# Output of a DFT surrogate for real and hypothetical materials (not simulated directly)

We ran ML-hybrid DFT (HSE06) on Li3PO4 (P-43m, cubic) and found that its high-frequency relative permittivity is 2.4.

We ran ML-hybrid DFT (HSE06) on ScCuO2 (P3m1, trigonal) and found that its high-frequency relative permittivity is 5.0.

We ran ML-hybrid DFT (HSE06) on Sc2InGe6N11 (Fmm2, orthorhombic) and found that its high-frequency relative permittivity is 5.3.

We ran ML-DFT (r2SCAN) on YAuGeS3 (P1) and found that its high-frequency relative permittivity is 9.

When NaAlGe (F-43m) is calculated with ML-hybrid DFT (HSE06), the high-frequency relative permittivity is 14.

When Ba2Ta6O15(SeO3)2 (C2/m, monoclinic) is calculated with ML-DFT (r2SCAN), the high-frequency relative permittivity is 4.3.

We ran ML-hybrid DFT (HSE06) on K2PtIn2O6 (C2/m, monoclinic) and found that its high-frequency relative permittivity is 3.6.

We ran ML-hybrid DFT (HSE06) on Ba2Cd5Bi4S13 (Immm) and found that its high-frequency relative permittivity is 8.

When Zn4Se3S (P-43m) is calculated with ML-r2SCANh, the high-frequency relative permittivity is 5.8.

We ran ML-r2SCAN and r2SCAN+rVV10 on NaAl7Zn9Se20 (R3, rhombohedral) and found that its high-frequency relative permittivity is 5.6.

We ran ML-hybrid DFT (HSE06) on Hg3O4F2 (P21/c) and found that its high-frequency relative permittivity is 4.1.

We ran ML-DFT (r2SCAN) on Sr5Zr2Nb4Pt4O27 (P-3m1, trigonal) and found that its high-frequency dielectric constant ε∞ (r2SCAN) is 5.2.